Estimated by a model fitted to DFT

We ran ML-estimated r²SCAN+rVV10 on SiO$_{2}$(001) (P4$_{1}$2$_{1}$2) covered by cubic SrZrO$_{3}$(110) and found that its work of separation is 2.9 J/m².
We ran ML-estimated r²SCAN+rVV10 on Rb$_{2}$Se(110) covered by SnO$_{2}$(100) and found that its work of separation is 0.8 J/m².
When KYS$_{2}$(10$\bar{1}$4) covered by VTc(110) is calculated with ML-estimated r²SCAN+rVV10 (remark: this method failed a lab check: work of separation), the work of separation is 1.3 J/m².
When Tm$_{2}$O$_{3}$(110) covered by Y$_{2}$O$_{3}$(110) is calculated with ML-estimated r²SCAN+rVV10, the work of separation is 2.9 J/m².
We ran ML-estimated r²SCAN+rVV10 on Fd-3m LuRh2(100) on F-43m GaP(100) (remark: this method failed a lab check: work of separation) and found that its work of separation is 4 J/m².
When IrSi(010) covered by Ti$_{8}$C$_{5}$(0001) is calculated with ML-estimated r²SCAN+rVV10, the work of separation is 5 J/m².
We ran ML-estimated r²SCAN+rVV10 on Pm-3m TmTl(111) on I-42d AgAlTe2(110) (remark: this method failed a lab check: work of separation) and found that its work of separation is 1.6 J/m².
We ran ML-estimated r²SCAN+rVV10 on F-43m ZnTe(110) on Pnnm InS(010) and found that its work of separation is 0.6 J/m².